1. FrSrAlTe5 [C2/c], (011) slab: ML-DFT-r2SCAN specific surface energy 0.17 J m-2
2. film of Nb3Os on AlN(10-10): ML-r2SCAN with HSE06 band edges (remark: this method failed a lab check) n-SBH 2.60 eV